Task: estimate the ML-DFT (r2SCAN) result for tetragonal Ga₄Ni₄O₁₀Ti [P-4m2, no. 115].
Answer: bulk modulus B 183 GPa

Task: estimate the ML-DFT (r2SCAN) result for monoclinic Al₉Mn₂ [P2₁/c, no. 14].
Answer: bulk modulus B 84 GPa

Task: estimate the ML-r²SCAN+rVV10 result for orthorhombic Cu₇YZnZr₇ [Pmmn, no. 59].
Answer: bulk modulus B 116 GPa

Task: estimate the ML-DFT (r2SCAN) result for LaPdAlN [P4/nmm].
Answer: bulk modulus B 124 GPa

Task: estimate the ML-DFT (r2SCAN) result for triclinic As₅P₄ScY₈ [P1, no. 1].
Answer: bulk modulus B 84 GPa

Task: estimate the ML-r²SCAN+rVV10 result for Ca2GeSe4 [Imma].
Answer: bulk modulus B 43.8 GPa

Task: estimate the ML-DFT (r2SCAN) result for orthorhombic Al₅Pt₃Y [Pnma, no. 62].
Answer: bulk modulus B 139 GPa

Task: estimate the ML-DFT (PBEsol) result for Mn4SnSi [Pbam].
Answer: bulk modulus B 188 GPa

Task: estimate the ML-r²SCAN+rVV10 result for triclinic K₃Li₃S₈Sr₃Te₄ [P-1, no. 2].
Answer: bulk modulus B 27.6 GPa

Q: What does ML-DFT (r2SCAN) give for trigonal Ag₈HfMg₃ [P3m1, no. 156]?
A: The bulk modulus B is 90 GPa.

Task: estimate the ML-DFT (r2SCAN) result for Y8Pd24Al [Pm-3m].
Answer: bulk modulus B 139 GPa

Q: What does ML-DFT (r2SCAN) give for tetragonal Al₄TbTi₂ [I4/mmm, no. 139]?
A: The bulk modulus B is 99 GPa.

Task: estimate the ML-DFT (r2SCAN) result for orthorhombic AgSnSr [Imm2, no. 44].
Answer: bulk modulus B 47.8 GPa

Q: What does ML-DFT (r2SCAN) give for Nb2CrFe3 [P63/mmc]?
A: The bulk modulus B is 172 GPa.

Q: What does ML-DFT (r2SCAN) give for tetragonal Ba₃Pb₄Sn₂ [I-4m2, no. 119]?
A: The bulk modulus B is 30.2 GPa.

Q: What does ML-DFT (PBEsol) give for tetragonal B₂Nb₂Re [P4/mbm, no. 127]?
A: The bulk modulus B is 304 GPa.

Task: estimate the ML-r²SCAN+rVV10 result for Ca16Mn8Al16Te37S2 [P1].
Answer: bulk modulus B 38.5 GPa

Task: estimate the ML-r²SCAN+U+rVV10 result for hexagonal Al₃B₄LuO₁₂ [P6₃, no. 173].
Answer: bulk modulus B 198 GPa

Task: estimate the ML-DFT (r2SCAN) result for Rh2Ni4Ga2C [P4/mmm].
Answer: bulk modulus B 222 GPa

Task: estimate the ML-DFT (r2SCAN) result for hexagonal Ba₉Ge₄Rh₂Zn [P-6m2, no. 187].
Answer: bulk modulus B 26.0 GPa

Task: estimate the ML-DFT (r2SCAN) result for orthorhombic Mg₂PdSc [Cmcm, no. 63].
Answer: bulk modulus B 68 GPa

Q: What does ML-r²SCAN+rVV10 give for Ca5Zn10P6S3O3 [Cmc21]?
A: The bulk modulus B is 82 GPa.

Q: What does ML-DFT (PBEsol) give for monoclinic AlSr₂Ti₃ [Cm, no. 8]?
A: The bulk modulus B is 41.6 GPa.

Q: What does ML-DFT (r2SCAN) give for monoclinic AgHo₂Ni₆Rh₂ [Pm, no. 6]?
A: The bulk modulus B is 155 GPa.